These calculated values have been blurred a little, so none is exact

approximate HSE06 predicts that Ag hopping between interstitial positions in bixbyite yttrium(III) oxide (q = +1) has a migration barrier in all three dimensions of 0.95 eV.
approximate r2SCAN gives Ar hopping between interstitial positions in ordered zinc-blende In0.5Ga0.5As (q = 0) (remark: In r2SCAN, at the highest saddle, a mostly filled level lies 0.19 eV above the host's conduction edge, so with that method's gap the defect may not hold this charge there) a migration energy in the (0 0 1) plane of 0.61 eV.
approximate r2SCAN predicts that Sn hopping between interstitial positions in polar orthorhombic hafnium dioxide (q = 0) has a migration energy barrier along the [1 0 0] direction of 1.29 eV.
approximate r2SCAN predicts that Cl migration by the interstitial mechanism in GaP in F-43m (zinc-blende, charge -1) has a migration barrier in all three dimensions of 0.62 eV.
approximate HSE06 predicts that Cl hopping between interstitial positions in rhombohedral lanthanum aluminum oxide (q = -1) (remark: The lowest form's or the saddle's largest moves, in the smaller cell and then in HSE06, add up to over 0.8 Å, so HSE06's value is less sure) has a migration barrier in all three dimensions of 1.09 eV.
approximate r2SCAN gives Zr migration by the interstitial mechanism in Al2O3 in C2/m (θ-phase, charge +2) a migration energy barrier along the [0 0 1] direction of 2.14 eV.
approximate r2SCAN gives diffusion of Mo-site Zr via Mo vacancies in bcc molybdenum a migration barrier in all three dimensions of 1.42 eV.
approximate HSE06 gives Sn migration by the interstitial mechanism in Si in Fd-3m (diamond-cubic, charge 0) (remark: In r2SCAN a form with the displaced host atom further from the guest, or the host further rearranged, lies up to 0.1 eV below the lowest compact form) a migration barrier in all three dimensions of 0.6 eV.